Values estimated by a neural network for known or invented materials (not simulated directly)

At the ML-r2SCAN level, Pd3(BrO4)2 in P-1 shows a Poisson's ratio (μ) of 0.28.

According to ML-r2SCAN, LaAuAl5 in P4/mmm has a Poisson's ratio (μ) of 0.24.

According to ML-r2SCAN, YbRhLi in P-62m has a Poisson's ratio (μ) of 0.31.

At the ML-r2SCAN level, MnRhFeSb in F-43m shows a Poisson's ratio (μ) of 0.34.